# Surrogate-model predictions

With ML-r2SCAN+rVV10, we obtain for Pa-3 CoS2(100) on I4/mcm W2B(001) a contact potential difference (CPD) of -0.40 eV.